Within ML-DFT (r2SCAN), Ba<sub>3</sub>Al<sub>3</sub>PaPt<sub>2</sub>O<sub>14</sub> [P321, trigonal] is found to have an estimated band gap of 2.56 eV.
Within ML-r²SCAN+rVV10, a-Sn<sub>0.38</sub>Ga<sub>0.31</sub>In<sub>0.31</sub>O<sub>1.69</sub> (remark: a learned potential made the glass) is found to have a formation energy of -1.83 eV/atom.
The (001) surface of Sc3ZrSi8 [Pmm2] was studied in ML-DFT (r2SCAN), where its surface energy equals 1.54 J/m².
a-Hf<sub>0.55</sub>La<sub>0.37</sub>Ti<sub>0.08</sub>O<sub>1.815</sub> was studied in ML-r²SCAN+rVV10 (remark: a learned potential made the glass), where its density equals 7.74 g/cm³.
Within ML-DFT (r2SCAN), V2AsCd3 [P4mm] is found to have a bulk modulus of 79 GPa.
Within ML-DFT (r2SCAN), BaGdCd3AlO7 [P63mc] is found to have a shear modulus of 35.8 GPa.
Within ML-r²SCAN+rVV10 with HSE06 band edges, a vacancy on the B sublattice in C<sub>9</sub>H<sub>12</sub>BIO<sub>5</sub> [P-1, triclinic] (remark: further charges may be stable) is found to have a transition level above valence band (0/-1) of 2.05 eV.
CdZnGe<sub>2</sub>Sb<sub>4</sub> [I-4, tetragonal] was studied in ML-DFT (r2SCAN), where its static dielectric constant equals 19.7.
Within ML-r²SCAN+rVV10, W(110) on In2O3(01−12) (corundum structure) (remark: this method failed a lab check) is found to have a work of separation of 2.94 J/m².
Within ML-HSE06 + spin-orbit coupling, In<sub>0.3125</sub>Ga<sub>0.6875</sub>As/In<sub>0.3125</sub>Ga<sub>0.6875</sub>P<sub>0.875</sub>Sb<sub>0.125</sub>, strained to In<sub>0.25</sub>Al<sub>0.75</sub>As (001) (remark: this method failed a lab check) is found to have an electron barrier from the first layer into the second of 0.49 eV.
amorphous Al58Si21Y21 oxide was studied in ML-DFT (r2SCAN) (remark: a learned potential made the glass), where its formation energy equals -3.24 eV/atom.
Within ML-DFT (r2SCAN), the (001) surface of Zr<sub>6</sub>C<sub>2</sub>O<sub>3</sub>I [C2/m, monoclinic] is found to have a work function of 3.63 eV.